Approximate values from a learned model for possibly hypothetical materials (not calculations).

- Sm3Ni6Ga2 (space group Im-3m, no. 229): ML-G0W0 with spin-orbit coupling (remark: 4f levels left out) estimated Eg 0.58 eV
- Si3PO4H4 (space group P4/mmm, no. 123): ML-HSE06 estimated Eg 5.09 eV
- ScIr3Sn2 (space group P6/mmm, no. 191): ML-HSE06 estimated Eg 0.00 eV
- K2TeO2F4 (space group I4/m, no. 87): ML-HSE06 estimated Eg 5.28 eV
- NiAlSb (space group F-43m, no. 216): ML-HSE06 estimated Eg 0.00 eV
- Nb3Te2I6 (space group P-62m): ML-HSE06 estimated Eg 0.47 eV
- Na3Gd10Pu3V4As6O48 (space group C2, no. 5): ML-HSE06 estimated Eg 3.18 eV
- SrCa2MnNHF4 (space group P4/nmm, no. 129): ML-HSE06 estimated Eg 2.63 eV